Crystal	Symmetry	Method	Mean electron effective mass [m_e]
B30H22	P-1	ML-r2SCAN+rVV10	5.1
LaIn3Ge5Sb4S17	P21	ML-DFT-r2SCAN	0.81
CaMnW2O8	P-4	ML-r2SCAN+U	4.5
RaCa2Sb2	P-3m1	ML-r2SCAN+rVV10	0.60
ordered NSe0.75Te0.25	Pmn2_1	ML-DFT-r2SCAN	0.94
WMoO3	R3c	ML-r2SCAN+U	1.83
Li2ScAsSe4	P2/m	ML-DFT-r2SCAN	0.38
C34H28N4	C2/m	ML-DFT-r2SCAN	4.8